Machine-learning estimates, not calculations

Crystal	Functional	Remark	Work of separation [J/m^2]
tetragonal V$_3$B$_2$(100) on top of trigonal HfS$_2$(0001)	ML-estimated r2SCAN+rVV10	this method failed a lab check: work of separation	1.8
Ca(001)/InTaO$_4$(010) stack	ML-estimated r2SCAN+rVV10	this method failed a lab check: a work of adhesion's change between two substrates	2.7
orthorhombic Ti$_3$B$_4$(001) on top of hexagonal AlN(10-10)	ML-estimated r2SCAN+rVV10	this method failed a lab check: work of separation	2.5
cubic ScPt$_3$(100) on top of tetragonal K$_2$MgH$_4$(001)	ML-estimated r2SCAN+rVV10	this method failed a lab check: work of separation	1.3
fcc Rh(100) on top of hexagonal ZrNi$_3$(0001)	ML-estimated r2SCAN+rVV10	-	4.9
tetragonal TiAl(001) on top of tetragonal Nb$_{21}$S$_8$(110)	ML-estimated r2SCAN+rVV10	-	4
Rh(001)/NiSi(210) stack	ML-estimated r2SCAN+rVV10	this method has passed no lab check, and failed one on pairs that react	4.5
Ti(0001)/Ni$_2$Si(101) stack	ML-estimated r2SCAN+rVV10	this method has passed no lab check, and failed one on pairs that react	4.7
Tl(0001)/Li$_2$O(110) stack	ML-estimated r2SCAN+rVV10	this method failed a lab check: a work of adhesion's change between two substrates	0.5
tetragonal Cu$_2$HgGeS$_4$(001) on top of perovskite CaSnO$_3$(010)	ML-estimated r2SCAN+rVV10	-	0.9
Cmcm NiB(010) on Pm-3m ThTe(110)	ML-estimated r2SCAN+rVV10	-	2.3
orthorhombic PtSi(101) on top of orthorhombic Ag$_2$BaSnS$_4$(100)	ML-estimated r2SCAN+rVV10	this method failed a lab check: work of separation	1.1